Estimates, from a fitted model

For each compound: ML-estimated volume per atom [Å³]; ML-estimated room-temperature thermal conductivity [W/(m K)]
cerium tin chloride Ce5Sn3Cl: 29.3 1.02
copper lanthanum lead oxide Cu3La4Pb2O11: 14.03 2.43
KPH8C3Cl3: 14.63 1.36
Al4BCoO4: 10.83 7.8
calcium iron fluoride CaFe2F8: 13.73 2.86
Eu8As3I3Cl4: 31.8 1.09
Sn-Pd compound Sn7Pd3: 21.5 25.2
CdTe0.92O0.08: 31.8 1.84
Gd4BiTe2Se: 28.6 7.6
K3CrH2C2O10: 13.61 1.28
Si3Cu3Sn2P6 [I-43m]: 18.26 3.35
rubidium sodium chromium oxide Rb3NaCr2O8: 17.32 1.47
Eu5Fe2Sb5F: 27.7 1.17
Na2C2O7Lu8H6: 12.51 2.51
thallium indium ytterbium telluride TlIn0.75Yb0.25Te2: 32.8 0.389
LaCuPO: 16.69 2.85
Tb-Zn-Al compound TbZnAl3: 18.78 28.5
magnesium strontium phosphide Mg2Sr12P7: 29.9 1.38
Mg8Tl3: 22.9 35.4
lanthanum magnesium titanium oxide LaMg0.43Ti0.57O3: 12.17 3.47
Rb2Na14Ho3O14: 15.21 2.23
EuSb2Co2: 20.2 9.5
rubidium strontium magnesium fluoride Rb4SrMg3F12: 15.01 2.37
La2Ag2O2Se0.7Te0.3S: 19.48 1.18
K2Si3GeO9: 13.15 2.45
Sr2SmSbS5: 25.3 0.89
potassium iron vanadium oxide K3FeV2O8: 15.19 2.15
BaMoH4NFO4: 12.18 1.25
barium niobium bismuth oxide BaNb2Bi2O9: 13.96 1.30
Fe3Cl11O2: 24.0 2.06
Pr3Ge4Si6: 19.83 19.4
F6O10Pr4S3: 13.54 2.00